Estimated by a model fitted to DFT

BeO, diffusing W interstitials carrying total charge +2, wurtzite / surrogate r2SCAN / long-range migration barrier 2.26 eV
YOF, Cr interstitial [+2], rhombohedral / ML-HSE06 / diffusion barrier 1.93 eV
α-quartz SiO2, Lu atom at an interstitial site in the +3 charge state / estimated r2SCAN / migration enthalpy 0.66 eV
germanium, +2 state of Ta_Ge–V_Ge pair / ML-estimated r2SCAN / migration energy 1.59 eV
HfO2 (Pca21), diffusing Fe interstitials carrying total charge +2, polar orthorhombic / ML-predicted r2SCAN / migration barrier 2.82 eV
CaF2, diffusing Cr interstitials carrying total charge 0, fluorite-type / estimated r2SCAN / hopping barrier for long-range diffusion 1.1 eV
SrTiO3, Mo_i carrying total charge +2, tetragonal / estimated r2SCAN / long-range migration barrier 1.72 eV
HfSiO4 (I41/amd), Mn atom at an interstitial site carrying total charge +2, zircon-type / ML-predicted r2SCAN / diffusion barrier 0.33 eV
rutile GeO2, -5 state of In_Ge–V_Ge pair / ML-predicted r2SCAN / migration energy 2.51 eV
TiN (Fm-3m), K migration by the vacancy mechanism, rock-salt, on Ti's site, paired with a vacancy of Ti / estimated r2SCAN / rate-limiting migration barrier 3.6 eV
WC-type TaN, Fe_N-V_N pair / estimated r2SCAN / long-range migration barrier 4.79 eV
ZnS (F-43m), vanadium migration by the interstitial mechanism, zinc-blende, charge 0 / surrogate r2SCAN meta-GGA / migration barrier 1.11 eV
tetragonal ZrO2, Ca_Zr with a neighbouring V_Zr with charge -6 / ML-predicted r2SCAN / energy barrier for diffusion (excluding formation) 2.96 eV
SnO2 (P42/mnm), Cr on interstitial sites in charge state +6, rutile / surrogate r2SCAN / activation energy for migration 1.05 eV
Y2O3 (Ia-3), interstitial W atom in the +4 charge state, bixbyite / ML-predicted r2SCAN / energy barrier for diffusion (excluding formation) 2.01 eV
SiC (F-43m), O migration by the vacancy mechanism, 3C, on Si's site, paired with a vacancy of Si, charge -2 / ML-estimated r2SCAN / energy barrier for diffusion (excluding formation) 5.86 eV
zinc-blende AlAs, La_Al with a neighbouring V_Al [-3] / estimated r2SCAN / migration barrier 2.34 eV
zinc-blende ZnTe, +1 state of interstitially diffusing Nb / estimated r2SCAN / long-range migration barrier 1.25 eV
bcc Nb, Nb-site Au with an adjacent Nb vacancy / ML-predicted r2SCAN / migration barrier 1.26 eV
MgO, Cu atom at an interstitial site in charge state +2, rock-salt / ML-predicted r2SCAN / migration barrier 0.78 eV
WSe2 (P63/mmc), vanadium migration by the interstitial mechanism, bulk 2H, charge +2 / ML-estimated DFT (r2SCAN) / migration barrier 1.47 eV
Cu2O (Pn-3m), interstitial N diffusion, cuprite, charge -1 / ML-estimated HSE06 / migration barrier 1.19 eV
Si (Fd-3m), N atom at an interstitial site, q = 0, diamond-cubic / estimated r2SCAN / migration barrier 0.95 eV
Y3Al5O12 (Ia-3d), mobile interstitial Cr, q = +3, garnet / surrogate HSE06 / long-range migration barrier 1.14 eV
WS2, Cl_int(+1), bulk 2H / surrogate HSE06 / hopping barrier for long-range diffusion 1.29 eV
LiTaO3, I in interstitial configuration carrying total charge -1, rhombohedral / surrogate r2SCAN / diffusion barrier 1.17 eV
bcc Mo, C_Mo-V_Mo pair / ML-predicted r2SCAN / rate-limiting migration barrier 1.57 eV
wurtzite ZnO, vanadium diffusing interstitially, q = 0 / ML-predicted r2SCAN meta-GGA / migration barrier 0.89 eV
zinc-blende ZnSe, Fe interstitial, q = +3 / estimated HSE06 / hopping barrier for long-range diffusion 0.89 eV
Si3N4, Te_N–V_N complex carrying total charge -2, β-phase / estimated r2SCAN / migration barrier 5.02 eV
CdTe (F-43m), N migration by the interstitial mechanism, zinc-blende, charge -3 / estimated r2SCAN / migration energy 1.37 eV
LaAlO3 (R-3c), Mo migration by the interstitial mechanism, rhombohedral, charge +2 / ML-estimated r2SCAN / energy barrier for diffusion (excluding formation) 1.7 eV